amorphous As17Sb17Se66 was studied in ML-r2SCAN+rVV10 (remark: a learned potential made the glass), where its mean bond length ⟨d⟩ equals 2.52 angstrom.
amorphous Hf-Y-Si-O-N (cation ratio Hf:Y:Si = 59:34:7, N/(N+O) = 0.5) was studied in ML-r2SCAN+rVV10 (remark: a learned potential made the glass), where its mean bond length ⟨d⟩ equals 2.19 angstrom.
Within ML-r2SCAN+rVV10, amorphous Ti13Bi52Se35 (remark: a learned potential made the glass) is found to have a mean bond length ⟨d⟩ of 2.77 angstrom.
Within ML-r2SCAN+rVV10, amorphous B93Mg7 oxynitride with 21% N (remark: a learned potential made the glass) is found to have a mean bond length ⟨d⟩ of 1.48 angstrom.
amorphous TaTi (atomic ratio Ta:Ti = 80:20) was studied in ML-r²SCAN (remark: a learned potential made the glass), where its mean bond length ⟨d⟩ equals 2.97 angstrom.
Within ML-r2SCAN+rVV10, amorphous SiC (atomic ratio Si:C = 59:41, ρ = 2.292 g/cm³) (remark: a learned potential made the glass) is found to have a mean bond length ⟨d⟩ of 2.01 angstrom.
amorphous ZnLaOx (Zn:La = 63:37) was studied in ML-r2SCAN+rVV10 (remark: a learned potential made the glass), where its mean bond length ⟨d⟩ equals 2.21 angstrom.
Within ML-r2SCAN+rVV10, amorphous ZnWSnInOx (Zn:W:Sn:In = 56:20:17:7) (remark: a learned potential made the glass) is found to have a mean bond length ⟨d⟩ of 1.99 angstrom.
amorphous Zr–W–Mo (80 at.% Zr, 15 at.% W and 5 at.% Mo) was studied in ML-r²SCAN (remark: a learned potential made the glass), where its mean bond length ⟨d⟩ equals 3.15 angstrom.
Within ML-r2SCAN+rVV10, amorphous SnGaZnOx (Sn:Ga:Zn = 59:29:12) (remark: a learned potential made the glass) is found to have a mean bond length ⟨d⟩ of 2.02 angstrom.
amorphous Ti14Te55Se31 was studied in ML-r2SCAN+rVV10 (remark: a learned potential made the glass), where its mean bond length ⟨d⟩ equals 2.63 angstrom.
Within ML-r2SCAN+rVV10, amorphous SiBTiAlOx (Si:B:Ti:Al = 66:17:12:5) (remark: a learned potential made the glass) is found to have a mean bond length ⟨d⟩ of 1.62 angstrom.
Within ML-r2SCAN+rVV10, amorphous TiTaZrLaOx (Ti:Ta:Zr:La = 34:27:21:18) (remark: a learned potential made the glass) is found to have a mean bond length ⟨d⟩ of 2.12 angstrom.
Within ML-r2SCAN+rVV10, amorphous SiTiMgOx (Si:Ti:Mg = 71:17:12) (remark: a learned potential made the glass) is found to have a mean bond length ⟨d⟩ of 1.72 angstrom.
Within ML-r2SCAN+rVV10, amorphous AlTaGaOx (Al:Ta:Ga = 64:25:11) (remark: a learned potential made the glass) is found to have a mean bond length ⟨d⟩ of 1.87 angstrom.
Within ML-r2SCAN+rVV10, amorphous Ni63Zn37 oxide (remark: a learned potential made the glass) is found to have a mean bond length ⟨d⟩ of 2.04 angstrom.